Estimated by a model fitted to DFT

compound & theory & remark & result \\
\hline
R-3m PtCoO2(01-12) deposited on P6_3/mmc Ta2AlC(0001) & ML-estimated r2SCAN+rVV10 & - & separation work 4.35 J/m2 \\
interface between CuZn(110) and potassium magnesium fluoride (110) (cubic perovskite type) & ML-estimated r2SCAN+rVV10 & this method failed a lab check: a work of adhesion's change between two substrates & ideal work of separation (W_sep) 0.43 J/m2 \\
Pnma SrNbO3(100) deposited on P6_3/m Nb3Se4(10-10) & ML-estimated r2SCAN+rVV10 & - & separation work 1.31 J/m2 \\
R-3m Bi(01-15) on P42/mnm NiF2(100) & ML-estimated r2SCAN+rVV10 & this method failed a lab check: work of separation & separation work 0.36 J/m2 \\
P-6m2 molybdenum monocarbide (10-11) deposited on Pm-3m ThRh3(111) & ML-estimated r2SCAN+rVV10 & - & separation work 3.79 J/m2 \\
R-3m strontium nitride iodide (0001) deposited on P-3m1 CaZn2As2(0001) & ML-estimated r2SCAN+rVV10 & - & separation work 0.23 J/m2 \\
interface between chromium(110) and TiAl-ended Ti3AlN(001) (antiperovskite type) & ML-estimated r2SCAN+rVV10 & this method has passed no lab check, and failed one on pairs that react & ideal work of separation (W_sep) 3.27 J/m2 \\
Fm-3m rubidium hexachloroplatinate (100) deposited on I-42d zinc tin arsenide (110) & ML-estimated r2SCAN+rVV10 & - & separation work 0.2 J/m2 \\